Neural-network predictions for possibly hypothetical materials (not simulated directly)

At the ML-DFT (r2SCAN) level, the (1 0 0) facet of Pd8Cu2Te in C2/m shows a work function φ of 4.77 eV.